Estimates from a network trained on simulations for possibly hypothetical materials (not simulated directly):

Calculations on In3NiGaSe7 in P63, #173 with ML-r2SCAN meta-GGA yield a Debye temperature from the mean phonon frequency of 268 K.
Calculations on K2Bi2(C2O4)F6 in C2/c with ML-r2SCAN meta-GGA yield a Debye temperature from the mean phonon frequency of 700 K.
With ML-r2SCAN meta-GGA, we obtain for ThHf7S16 in P-1, #2 a Debye temperature from the mean phonon frequency of 393 K.
With ML-r2SCAN meta-GGA, we obtain for Al8Si4BC4N9 in P-1, #2 a Debye temperature from the mean phonon frequency of 1093 K.
Calculations on NdHfO3 in Pnma, #62 with ML-r2SCAN+U yield a Debye temperature from the mean phonon frequency of 560 K.
Calculations on La2GaCrO6 in R3 with ML-r2SCAN+U yield a Debye temperature from the mean phonon frequency of 621 K.
With ML-r2SCAN+rVV10, we obtain for YCrPo2I2 in F-43m, #216 a Debye temperature from the mean phonon frequency of 193 K.
Calculations on iron orthotantalate (FeTaO4) in C2/m, #12 with ML-r2SCAN+U yield a Debye temperature from the mean phonon frequency of 716 K.
Calculations on Rb6GeO4(CrO4) in I41/amd, #141 with ML-r2SCAN meta-GGA yield a Debye temperature from the mean phonon frequency of 515 K.
Calculations on K2CeBiSe4 in P2/m, #10 with ML-r2SCAN+rVV10 yield a Debye temperature from the mean phonon frequency of 210 K.
With ML-r2SCAN+rVV10, we obtain for O6H16Cl4Cu2N2 in P21/c, #14 a Debye temperature from the mean phonon frequency of 2026 K.
Calculations on SrFeF4 in I4/mcm, #140 with ML-r2SCAN+U yield a Debye temperature from the mean phonon frequency of 437 K.
With ML-r2SCAN meta-GGA, we obtain for Ag2P3 in Cmcm, #63 a Debye temperature from the mean phonon frequency of 407 K.
Calculations on GeBr2F12 in Pnnm, #58 with ML-r2SCAN+rVV10 yield a Debye temperature from the mean phonon frequency of 570 K.
Calculations on CaW(PO4)2 in C2/m, #12 with ML-r2SCAN+U yield a Debye temperature from the mean phonon frequency of 919 K.
With ML-r2SCAN meta-GGA, we obtain for AlSb in R-3m a Debye temperature from the mean phonon frequency of 351 K.